Approximate values: calculated results with some random noise added.

Approximate HSE06 | B_{Si}–B_{Si} in zircon-type HfSiO4 | binding energy (energy released on pairing) for Fermi level in the middle of the gap | -0.1 eV
The CBO (PtSe2 relative to SnSb2Te4) obtained with approximate r2SCAN+rVV10 with HSE06 band edges for PtSe2 on SnSb2Te4 is about 0.95 eV.
For Nb_{Hf}–N_{i} in monoclinic HfO2 (No. 14) (remark: Nb_Hf–N_i can rearrange into a lower defect), we find the approximate r2SCAN metastable charge-state transition level (+1/+2) referenced to the VBM to be about 1.45 eV.
The value we adopt for the approximate r2SCAN E(d = 4.5 Å) − E(nearest pair) for q = +1 (lowest found) of In_{Ga}–Sn_{Ga} in GaN is about 0.0 eV.
The value we adopt for the approximate r2SCAN ΔE_seg (Si0.75Ge0.25 bulk → interface) of the Cl interstitial at the interface between Si0.75Ge0.25 and the Si(110) substrate (at a coverage of 0.6 × 10¹⁴ atoms cm⁻²) (remark: the alloy is an ordered stand-in) is about -0.05 eV.
Method: approximate r2SCAN; property: binding energy of the solute-vacancy pair (positive when bound); structure: diffusion of the Zn_{Ni}-V_{Ni} complex in Ni; value: about 0.03 eV.
Q: What is the approximate HSE06 energy with respect to the main interfacial site when replacing germanium in the first atomic layer of Si0.5Ge0.5 for the Si0.5Ge0.5/Si(111) heterojunction with N on an interfacial Ge or Si site (at a coverage of 1.95 × 10¹⁴ atoms cm⁻²) (remark: another sort of site lies lower; the alloy is an ordered stand-in)? A: about 0.0 eV.
We report the approximate r2SCAN+rVV10 with HSE06 band edges Ec − EF at the interface for CaTiO3 (100) (orthorhombic perovskite structure) with an Ir (111) overlayer as 0.60 eV.
The barrier to long-range migration in three dimensions for diffusion of the S_{As}-V_{As} complex in GaAs (doubly negative), according to approximate r2SCAN, is about 3.13 eV.
When Ca_{La}–V_{La} in rhombohedral perovskite LaAlO3 (remark: the host may rearrange around Ca_La–v_La(+1); a lower state of Ca_La–v_La(+1) may be missing) is treated with approximate HSE06, the binding energy (energy released on pairing) for Ca_{La}^0 + V_{La}^+1 ⇌ (Ca_{La}–V_{La})^+1 is 1.5 eV.
[approximate HSE06] The binding energy (energy released on pairing) for neutral pair from neutral constituents for Fe_{Ga}–F_{i} in GaN (remark: Fe_Ga–F_i can rearrange into a lower defect; F_i can rearrange into a lower defect) is 0.2 eV.
Within the approximate r2SCAN approximation, the charge-state transition level (-1/+1) referenced to the VBM for Mg_{Ti}–Nb_{Ti} in tetragonal SrTiO3 (No. 140) (remark: sensitive to the host's soft mode; the perfect host can distort, which the reference lacks; the host may rearrange around Mg_Ti–Nb_Ti(+1)) takes the value 0.1 eV.
With the approximate r2SCAN functional, the segregation energy per point defect for the Σ13(134) Ir grain boundary co-doped with F on the open Ir site and N both in interstitial position 3 and on the tight Ir site works out to about -0.9 eV.
Question: For F on O's site next to a vacancy of Si in HfSiO4 (I41/amd) (remark: the host may rearrange around F_O–v_Si(0); F_O–v_Si can rearrange into a lower defect; v_Si(0) can rearrange into a lower defect; v_Si can rearrange into a lower defect), what is the binding energy (energy released on pairing) for neutral pair from neutral constituents in approximate HSE06? Answer: about 6.72 eV.
